crystal & symmetry & case & functional & remark & result \\
\hline
amorphous Cu$_{76}$Zr$_{24}$ & - & - & ML-r2SCAN & a learned potential made the glass & formation energy relative to the pure elements -0.06 eV/atom \\
junction between Al$_{0.375}$Ga$_{0.625}$As$_{0.25}$Sb$_{0.75}$ and AlAsP (50% P), strained to InP (001) & - & - & ML-HSE06 with spin–orbit coupling & this method failed a lab check & conduction band offset E$_{c}$(AlAs$_{0.5}$P$_{0.5}$) − E$_{c}$(Al$_{0.375}$Ga$_{0.625}$As$_{0.25}$Sb$_{0.75}$) -0.60 eV \\
La5Tm2SbTe8 & P3m1 & - & ML-r2SCAN+rVV10 & - & K$_{0}$ 53 GPa \\
Cr$_{4}$Be$_{8}$Ca$_{3}$SrN$_{16}$ & R$\bar{3}$m & - & ML-r2SCAN & - & m$_{e}$* 2.30 m₀ \\
interface between amorphous Dy$_{0.8}$Si$_{0.2}$O$_{1.6}$ and Ga$_{2}$AsSb & - & - & ML-r2SCAN with hybrid band edges & a learned potential made the glass; this method failed a lab check; 4f levels left out & ΔE$_{c}$ (Dy$_{0.8}$Si$_{0.2}$O$_{1.6}$ relative to Ga$_{2}$AsSb) 2.65 eV \\
amorphous 51Y$_{2}$O$_{3}$–49Al$_{2}$O$_{3}$ (mol%) & - & - & ML-r2SCAN & a learned potential made the glass & static dielectric constant 13.7 \\
largely disordered Pb$_{3}$Ru/amorphous alumina & - & - & ML-r2SCAN & a learned potential made the glass; this method failed a lab check & WF_eff 4.03 eV \\
interface between amorphous TiO$_{0.44}$N$_{1.04}$ and gallium phosphide & - & - & ML-r2SCAN with hybrid band edges & a learned potential made the glass; this method failed a lab check & ΔE$_{c}$ (Ti$_{1}$O$_{0.44}$N$_{1.04}$ relative to GaP) -0.29 eV \\
BaCu$_{2}$GeTe$_{2}$O$_{2}$ & C2 & - & ML-r2SCAN & without LO-TO splitting & maximum zone-center phonon frequency (no LO-TO splitting) 632 cm^-1 \\
Ti4Pd7Si6 & Im-3m & - & ML-r2SCAN & - & room-temperature resistivity 117 μΩ cm \\
Ru$_{6}$WTi$_{7}$ & P$\bar{6}$2m & - & ML-r2SCAN & - & room-temperature resistivity 13.0 μΩ cm \\
MgSi$_{2}$O$_{5}$ & C2 & (001)-oriented surface & ML-r2SCAN & - & VBM depth below vacuum 7.08 eV \\
SnGa$_{2}$S$_{4}$ & R$\bar{3}$m & - & ML-r2SCAN+rVV10 & - & formation energy -0.62 eV/atom \\
Sr2LuHf3Sn2N9 & C2 & - & ML-HSE06 & - & formation energy -1.09 eV/atom \\
Se solute in hcp Co at 800 K & - & - & ML-r2SCAN & - & GB segregation free energy -0.70 eV \\
PdRb$_{2}$CsF$_{5}$ & P4/mbm & - & ML-HSE06 & - & ion-clamped dielectric constant 2.27 \\